According to ML-r2SCAN+rVV10, CaAg2GeS4 (space group I-42m) has a C66 of 12.7 GPa.
According to ML-DFT (r2SCAN), Ni6Pd2N (space group Fm-3m) (remark: probably metallic, and in good metals electrons carry most of the heat) has a lower limit of lattice thermal conductivity of 1.19 W/(m·K).